# Values estimated by a neural network for materials that may not exist (not calculations)

Calculations on Y<sub>5</sub>GaSn<sub>3</sub> (P6<sub>3</sub>/mcm) with ML-r²SCAN yield a lowest plasmon excitation energy of 14 eV.

Calculations on In7Al (Fm-3m) with ML-r²SCAN yield a lowest plasmon excitation energy of 12 eV.

With ML-r²SCAN, we obtain for Ir3Cu4Al2 (C2/m) a lowest plasmon excitation energy of 19 eV.

Calculations on V<sub>16</sub>Fe<sub>2</sub>Mo<sub>3</sub>W<sub>3</sub> (Cm) with ML-r²SCAN yield a lowest plasmon excitation energy of 12 eV.

Calculations on BiScS<sub>2</sub> (P2/c) with ML-r2SCAN+rVV10 yield a lowest plasmon excitation energy of 5 eV.

With ML-r²SCAN, we obtain for Ru4Ga3Sn (P4/mmm) a lowest plasmon excitation energy of 12 eV.

Calculations on Pd4Ir5Ga (P4/mmm) with ML-r²SCAN yield a lowest plasmon excitation energy of 21 eV.

With ML-r²SCAN, we obtain for Y6Si5Ni11 (P-3) a lowest plasmon excitation energy of 16 eV.